Task: estimate the ML-r²SCAN result for Y on InP(110).
Answer: interface energy E_int -3.91 J m⁻²